Values estimated by a neural network for materials that may not exist:

[ML-r2SCAN with HSE06's shift] Ge0.65Al0.19Ti0.16O1.905 glass (remark: a learned potential made the glass; this method failed a lab check): predicted optical gap E_opt from Tauc extrapolation = 4.71 eV
[ML-HSE06 with spin-orbit coupling] YGa15Al16As32 (P4/mmm): predicted band gap = 1.30 eV
[ML-r2SCAN+rVV10 with HSE06 band edges] Fm-3m YSb(100)/Fm-3m BaF2(111), fit 3 (remark: this method failed a lab check): n-type SBH = 2.23 eV
[an ML model of a learned potential] SiTaYOxNy glass (Si:Ta:Y = 62:23:15, O:N = 64:36): ρ = 4.48 g/cc